Q: What does ML-r²SCAN+rVV10 give for Pt(100) [Fm-3m]/PtGeSe(010) [Pca21] (remark: this method failed a lab check)?
A: The work of separation (WoS) is 2.40 J m⁻².